ML-DFT (r2SCAN) gives Ba2Pd3In5 (space group Ibam) a reflectance at the dip of 38.7 %.
ML-DFT (r2SCAN) predicts that ZrCoIrGa (space group F-43m) has a volume scaling exponent of the magnetic moment of 1.14.